Estimates, from a fitted model

# ML-estimated incompressibility [GPa]
Si0.75Ge0.25As is 38.0
Al2W3C is 258
HoLi0.59O1.41 is 125
Cr2SiS8 is 21.7
Mn2TeO6 is 166
Na0.7Fe1.3OHSe is 42.4
Y2Pb2S7 is 53
Li2Al2Bi2O7 is 71
MgMn3Ge is 87
Ho2Pt2O7 is 218
Pt0.5Au0.5S2 is 46.6
V0.11Nb0.89 is 167
V7.97Zr0.03C7 (space group P4_332, #212) is 261
KLa2EuFe4As6 is 55
Ag5SI3 is 31.5
Ti0.91Ni1.09 is 157
AgSe is 40.8
Ta2Zn (space group I4/mcm, #140) is 185
MgS0.1W0.9O4 is 142
Eu0.95La0.05Pd3B0.48 is 130
CrCaZn is 51
SbICl8O2 is 10.6
Ni2FeF6 is 107
Y0.4Nd0.6Pd3B0.48 (space group Pm-3m) is 141